Surrogate-model predictions

Cu(001) in contact with TiO₂(110) (rutile type) was studied in estimated r2SCAN+rVV10 (remark: this method failed a lab check: a work of adhesion's change between two substrates), where its interfacial work of separation equals 1.4 J/m2.